Nb in Ru at 700 K
functional: ML-DFT-r2SCAN
ΔG_seg at grain boundaries: -0.32 eV

orthorhombic GeSF2 (Pnna, #52), Va_Ge
functional: ML-DFT-HSE06
remark: further charges may be stable
(1+/0) thermodynamic transition level above the valence band edge: 1.21 eV